Surrogate-model predictions for materials that may not exist:

Crystal	Method	Remark	Formation energy [eV/atom]
melt-quenched amorphous (Ti0.89Zr0.11)O2	ML-r2SCAN+rVV10	a learned potential made the glass	-3.3
amorphous Ge26Ga8Se66	ML-r2SCAN+rVV10	a learned potential made the glass	-0.3
amorphous Ge38In31Ga31 oxide	ML-r2SCAN+rVV10	a learned potential made the glass	-1.8
a-Al-B (37 at.% B, balance Al)	ML-DFT-r2SCAN	a learned potential made the glass	0.0
melt-quenched amorphous Si25.4Hf12O38.2N24.4	ML-r2SCAN+rVV10	a learned potential made the glass	-2.4
amorphous Hf92Al8 oxynitride with 52% N	ML-r2SCAN+rVV10	a learned potential made the glass	-2.6
melt-quenched amorphous B-O (38 at.% O, balance B, ρ = 2.694 g/cm³)	ML-r2SCAN+rVV10	a learned potential made the glass	-0.9
melt-quenched amorphous Si0.556C0.444:H (28 at.% H, ρ = 2.250 g/cm³)	ML-r2SCAN+rVV10	a learned potential made the glass	0.1
melt-quenched amorphous Se-Y-As (38 at.% Y and 23 at.% As, balance Se)	ML-r2SCAN+rVV10	a learned potential made the glass	-1.5
a-Fe-B-Ta (28 at.% B and 22 at.% Ta, balance Fe)	ML-DFT-r2SCAN	a learned potential made the glass	-0.1
melt-quenched amorphous Se-Sb (3 at.% Sb, balance Se)	ML-r2SCAN+rVV10	a learned potential made the glass	0.1
melt-quenched amorphous Al24.7Zr13Hf2.1Si2.1O31.4N26.7	ML-r2SCAN+rVV10	a learned potential made the glass	-2.4